Task: estimate the ML-r2SCAN+rVV10 result for monolayer α-In2Se3 (tetrahedral In down) on Re(0001).
Answer: work of separation without relaxation 3.0 J/m^2

Task: estimate the ML-r2SCAN+rVV10 result for graphite/monolayer PdS2.
Answer: work of separation without relaxation 0.3 J/m^2

Task: estimate the ML-r2SCAN+rVV10 result for monolayer PdS2 on ZrSiTe.
Answer: work of separation without relaxation 0.3 J/m^2

Q: What does ML-r2SCAN+rVV10 give for Rh(110)/monolayer MoSSe (S side down)?
A: The work of separation without relaxation is 1.8 J/m^2.

Task: estimate the ML-r2SCAN+rVV10 result for Os(10-10)/monolayer PtS2.
Answer: work of separation without relaxation 3.0 J/m^2

Q: What does ML-r2SCAN+rVV10 give for TiS2/monolayer Bi2Se3?
A: The work of separation without relaxation is 0.2 J/m^2.

Task: estimate the ML-r2SCAN+rVV10 result for RuO2(110)/monolayer WSi2N4.
Answer: work of separation without relaxation 0.4 J/m^2

Task: estimate the ML-r2SCAN+rVV10 result for TiSe2/monolayer arsenene.
Answer: work of separation without relaxation 0.3 J/m^2

Q: What does ML-r2SCAN+rVV10 give for Au(110)/monolayer PdSe2?
A: The work of separation without relaxation is 1.0 J/m^2.

Q: What does ML-r2SCAN+rVV10 give for Ir(111)/monolayer ZrS3?
A: The work of separation without relaxation is 2.0 J/m^2.

Task: estimate the ML-r2SCAN+rVV10 result for Sn(101)/monolayer HfSe2.
Answer: work of separation without relaxation 0.4 J/m^2

Q: What does ML-r2SCAN+rVV10 give for monolayer MoSi2N4 on Tl(0001)?
A: The work of separation without relaxation is 0.3 J/m^2.